Task: estimate the ML-r2SCAN+rVV10 result for a-Al0.5Zr0.21B0.18Te0.11O1.66 (remark: a learned potential made the glass).
Answer: density 3.92 g/cm³

Task: estimate the ML-DFT (r2SCAN) result for orthorhombic Sc4ZnInCuPd (Pmm2).
Answer: plasma frequency 3.57 eV